Estimates for ideal, clean interfaces

Calculations on the tetragonal Ti5Si4(101)/hexagonal TiB2(10-12) interface with surrogate r2SCAN+rVV10 yield an ideal work of separation (W_sep) of 4.14 J/m².
Calculations on the cubic YZn(111)/δ-TaNi3(100) interface with surrogate r2SCAN+rVV10 yield an ideal work of separation (W_sep) of 3.38 J/m².
With surrogate r2SCAN+rVV10, we obtain for the NaCl-type ThP(100)/rhombohedral CdCN2(11-20) interface (remark: this method failed a lab check: work of separation) an ideal work of separation (W_sep) of 1.08 J/m².
With surrogate r2SCAN+rVV10, we obtain for the cubic Mo3Si(110)/cubic V3Sb(110) interface an ideal work of separation (W_sep) of 6.83 J/m².